Estimates for ideal, clean interfaces

Calculations on ThSiO4 (100) (I4_1/amd) grown on MoTe2 (0001) (P6_3/mmc) with surrogate r²SCAN+rVV10 yield a W_sep of 0.4 J/m^2.
With surrogate r²SCAN+rVV10, we obtain for R-3c Ti2O3(01-12) on I41/amd Sn(100) a W_sep of 0.92 J/m^2.
Calculations on the Ag (001)–Zr-ended 211 MAX-structured Zr2SnC (0001) interface with surrogate r²SCAN+rVV10 (remark: this method has passed no lab check, and failed one on pairs that react) yield a W_sep of 3.14 J/m^2.
With surrogate r²SCAN+rVV10, we obtain for TaTe2 (20-1) (C2/m) grown on NaBiO3 (0001) (R-3) (remark: this method failed a lab check: work of separation) a W_sep of 0.31 J/m^2.
With surrogate r²SCAN+rVV10, we obtain for LaSn3 (111) (Pm-3m) grown on SrZnO2 (001) (Pnma) (remark: this method failed a lab check: work of separation) a W_sep of 1.6 J/m^2.
With surrogate r²SCAN+rVV10, we obtain for Im-3m Li(100) on P4/mmm CuAu(110) a W_sep of 2.4 J/m^2.
Calculations on Cu (100) (Fm-3m) grown on SrHfO3 (010) (Pnma) with surrogate r²SCAN+rVV10 (remark: this method failed a lab check: work of separation) yield a W_sep of 1.36 J/m^2.
Calculations on CuAu3 (100) (Pm-3m) grown on CaSnO3 (010) (Pnma) with surrogate r²SCAN+rVV10 (remark: this method failed a lab check: work of separation) yield a W_sep of 1.7 J/m^2.
With surrogate r²SCAN+rVV10, we obtain for In (001) (I4/mmm) grown on KBr (100) (Fm-3m) (remark: this method failed a lab check: work of separation) a W_sep of 0.25 J/m^2.
Calculations on Sc5Ge3 (10-10) (P6_3/mcm) grown on Co2FeAl (110) (Fm-3m) with surrogate r²SCAN+rVV10 yield a W_sep of 3.55 J/m^2.
With surrogate r²SCAN+rVV10, we obtain for the Ba (110)–FeB-structured HfSi (210) interface (remark: this method has passed no lab check, and failed one on pairs that react) a W_sep of 1.54 J/m^2.
Calculations on Fm-3m PaAs(100) on I4/mcm V5Si3(100) with surrogate r²SCAN+rVV10 yield a W_sep of 3.21 J/m^2.
Calculations on Ti4O5 (100) (I4/m) grown on PdSi (101) (Pnma) with surrogate r²SCAN+rVV10 yield a W_sep of 2.31 J/m^2.
With surrogate r²SCAN+rVV10, we obtain for TiO2 (110) (P4_2/mnm) grown on KBr (110) (Fm-3m) a W_sep of 0.61 J/m^2.
With surrogate r²SCAN+rVV10, we obtain for P21/m HfS3(001) on Pm-3m K3OI(110) a W_sep of 0.34 J/m^2.
With surrogate r²SCAN+rVV10, we obtain for CuSe2 (010) (Pnnm) grown on B6P (10-11) (R-3m) (remark: this method failed a lab check: work of separation) a W_sep of 2.59 J/m^2.